{"compound": "trigonal HfSeS(20-21) surface", "space_group": "P-3m1", "system": "from the bulk band edges", "method": "ML-HSE06", "valence band maximum below the vacuum level [eV]": 6.15}
{"compound": "tetragonal TcTi11Pb12O36", "space_group": "P4mm", "system": "Cr on the Ti site", "method": "ML-r2SCAN+rVV10 with HSE06 band edges", "remark": "further charges may be stable", "charge-state transition level (0/+) referenced to the VBM [eV]": 0.70}
{"compound": "orthorhombic Zr2O9Ta2", "space_group": "Cmce", "method": "ML-r²SCAN", "effective mass of electrons [m_e]": 1.12}
{"compound": "K2CdZn2S4", "space_group": "C2/m", "system": "neutral S vacancy, S-rich", "method": "ML-r2SCAN+rVV10", "defect formation enthalpy ΔHf [eV]": 3.05}